Estimates, from a fitted model

# ML-estimated bandgap [electronvolts]; ML-estimated characteristic Debye temperature [K]; ML-estimated volume per atom [Å³]; ML-estimated total thermal conductivity [W/(m K)]; ML-estimated volume modulus [gigapascals]
AgB0.4Ga0.6Te2 1.7 180 27.1 0.86 47.3
CuGeBiSe4 0.9 190 24.9 0.68 36.4
GaBr2.4Cl0.6 4.5 120 32.6 1.10 9.7
ErIn6Se8 1.0 190 26.8 1.11 46.4
GaCrO3 3.1 630 9.72 6.8 220
BaCl0.1Br0.9I 5.5 160 37.1 0.65 25.8
Cs4CdPb3I12 2.1 110 45.3 0.228 12.9
GaN0.98O0.02 3.3 630 11.45 95 202